Estimates for ideal, clean interfaces

crystal & method & remark & result \\
\hline
hexagonal Ta₃AlC₂(0001) with an orthorhombic SrRuO₃(100) overlayer & estimated r2SCAN+rVV10 & - & interface separation energy 3.48 J/m2 \\
hexagonal ScB₂(10-11) with a WC-type MoP(10-10) overlayer & estimated r2SCAN+rVV10 & - & interface separation energy 2.82 J/m2 \\
Na(110) on Sr-ended SrVO3(001) (cubic perovskite structure) & estimated r2SCAN+rVV10 & this method has passed no lab check, and failed one on pairs that react & work of interfacial separation per unit area 0.46 J/m2 \\
cubic ErSb(100) with a hexagonal NiAs(10-11) overlayer & estimated r2SCAN+rVV10 & - & interface separation energy 1.62 J/m2 \\